These calculated values have been blurred a little, so none is exact.

With exchange and correlation described by approximate r²SCAN, the upper bound on the migration barrier (in all three dimensions) for S diffusing interstitially in polar orthorhombic HfO2 (doubly negative) is 2.90 eV.
If approximate HSE06 with spin–orbit coupling is used for Se_Si at the a-Ti0.50Si0.50/Si contact (plane 4, site 8, 4 Si neighbours, wide sample 7), the resulting shift of the electron barrier is about -0.6 eV.
Within the approximate r²SCAN approximation, the vacancy formation energy for diffusion of Ru-site Pd via Ru vacancies in Ru takes the value about 2.99 eV.
Within approximate HSE06, the metastable transition level below conduction band (-2/-3) for Ge on Y's site next to a vacancy of Y in cubic Y2O3 (Ia-3) comes to 1.10 eV.
